According to ML-r2SCAN+rVV10, the (1 1 2) facet of tetragonal BeMoO₄ (beryllium molybdate) (space group I4₁/a, No. 88) has an ionization energy of 8.23 eV.
At the ML-r2SCAN with hybrid band edges level, amorphous Y0.7Sc0.3O1.09N0.27 on monolayer WSe2 (remark: a learned potential made the glass; this method failed a lab check) shows a conduction band offset (Y₀.₇Sc₀.₃O₁.₀₉N₀.₂₇ relative to WSe₂) of 2.48 eV.
According to ML-r2SCAN, monoclinic F₁₈I₂Na₃TiTl (space group Cc, No. 9) has an optical permittivity ε_opt of 2.31.
At the ML-r2SCAN with HSE06's shift level, a-Al₂O₃-HfO₂-Na₂O (molar ratio 35:57.1:7.9) (remark: a learned potential made the glass; this method failed a lab check) shows a predicted Tauc optical gap of 5.77 eV.
According to ML-r2SCAN+rVV10, the V₂B₃(010)/CaO(100) interface, lattice match 2 (remark: this method failed a lab check) has an ideal work of separation of 1.24 J/m^2.
According to ML-r2SCAN, quasi-harmonic to first order, rhombohedral AsB₇P₆ (space group R3, No. 146) has an αV/3 at room temperature (r2SCAN) of 3.4 ppm/°C.
At the ML-r2SCAN level, the TiC/Si(111) interface shows an energy per unit interface area of 0.82 J/m^2.
According to ML-r2SCAN, Dy2MgGeO6 (space group R-3) has an electronic dielectric permittivity εel (r2SCAN meta-GGA) of 3.99.
According to ML-r2SCAN+rVV10, monoclinic BeHf₂S₆Sn (space group C2/m, No. 12) has a modulus of rigidity of 23.5 GPa.
At the ML-HSE06+D3 level, SnBiSeSF (space group C2/m) (remark: without LO-TO splitting) shows a highest-frequency Γ mode without LO–TO splitting of 324 cm^-1.
According to ML-r2SCAN+rVV10, the PtGe(011)/Cu₂ZnGeSe₄(001) interface (remark: this method failed a lab check) has an ideal work of separation of 0.85 J/m^2.
At the ML-DD-RSH-CAM level, strontium on the boron site (Sr_{B}) in orthorhombic SrB₂O₄ (strontium metaborate) (space group Pnma, No. 62) (remark: further charges may be stable) shows a (1+/0) CTL above the VBM of 2.45 eV.
According to ML-r2SCAN with hybrid band edges, monolayer WSe₂ with an amorphous Si₀.₉Al₀.₁O₁.₉₅ overlayer (remark: a learned potential made the glass; this method failed a lab check) has a conduction band offset (Si₀.₉Al₀.₁O₁.₉₅ relative to WSe₂) of 2.22 eV.
According to ML-r2SCAN, the HfPt₃/GaSb(001) interface has an energy per unit interface area of 0.89 J/m^2.
At the ML-r2SCAN+rVV10 level, monoclinic AsIn₃Te₃(0 1 0) (space group Cm, No. 8) shows an ionization energy of 5.14 eV.
At the ML-r2SCAN+rVV10, from the Fermi surface level, tetragonal B₂FrIr₂ (space group I4/mmm, No. 139) shows a mean free-carrier plasma frequency ωpl of 3.50 eV.
According to ML-r2SCAN, InGa2Sb6Pd18Au3 (space group P2/m) has a modulus of rigidity of 32.4 GPa.
According to an ML model of a dielectric-dependent hybrid with spin–orbit coupling, the β-Ga₀.₅Lu₁.₅O₃/β-Al₀.₅In₀.₂₅Ga₁.₂₅O₃ heterojunction, (001) orientation, at the in-plane lattice constant of β-Al₀.₂₅Ga₁.₇₅O₃ (remark: this method failed a lab check) has a CBM of β-Al₀.₅In₀.₂₅Ga₁.₂₅O₃ relative to β-Lu₁.₅Ga₀.₅O₃ of -1.09 eV.
At the ML-r2SCAN+rVV10 with HSE06 band edges level, Zn(0001) deposited on SrMoO₄(001) (scheelite type) shows a Schottky barrier to the conduction band of 0.88 eV.
According to ML-r2SCAN+rVV10, Zn(0001) deposited on Zr-ended Zr₂SnC(0001) (211 MAX type) (remark: this method failed a lab check) has an ideal work of separation of 3.29 J/m^2.
At the ML-r2SCAN with HSE06's shift level, a-Al₂O₃-La₂O₃-HfO₂ (molar ratio 63:22.2:14.8) (remark: a learned potential made the glass; this method failed a lab check) shows a predicted Tauc optical gap of 6.04 eV.
At the ML-r2SCAN with HSE06's shift level, amorphous Si72Zr22Ca6 oxynitride with 13% N (remark: a learned potential made the glass; this method failed a lab check) shows a predicted Tauc optical gap of 4.83 eV.
According to ML-r2SCAN with HSE06's shift, amorphous Hf65Si29Lu6 oxide (remark: a learned potential made the glass; this method failed a lab check) has a predicted Tauc optical gap of 5.75 eV.
At the ML-r2SCAN level, amorphous Hf46La46Zr8 oxynitride with 13% N (remark: a learned potential made the glass) shows a low-frequency dielectric constant of 23.4.
At the ML-r2SCAN level, Mn3Ga (space group P4mm) shows a bulk modulus B of 81 GPa.
At the ML-r2SCAN+rVV10 level, Ne2BeSiTe4Au2 (space group Cm) (at 300 K) shows a lattice thermal conductivity κl in the absence of isotopic disorder of 0.69 W/m-K.
At the ML-r2SCAN+rVV10 level, monoclinic As₅Sc₆Te(2 0 1̄) (space group C2/m, No. 12) shows a work function φ of 3.92 eV.
At the ML-r2SCAN+rVV10 level, trigonal Cs₄Se₃Sn₃SrTe₄ (space group P3̄m1, No. 164) shows a hole effective mass mp* of 1.02 m₀.
According to ML-r2SCAN, Ca2Cu2Al3 (space group C2/m) has a modulus of rigidity of 42.3 GPa.
According to ML-BEEF-vdW, on RPBE's structures, the (210) surface of MgIrCuSn (space group F-43m) has a S adsorption energy (BEEF-vdW) of -1.57 eV.
At the ML-r2SCAN level, orthorhombic LaO₁₂Sc₇ (space group I2₁2₁2₁, No. 24) shows a bulk modulus B of 170 GPa.
At the ML-r2SCAN+rVV10 with HSE06 band edges level, a Ba₃SiO₅(110)/AlInAs₂(001) [zincblende (100)] junction shows a VBM of Ba₃SiO₅ relative to AlInAs₂ of -1.88 eV.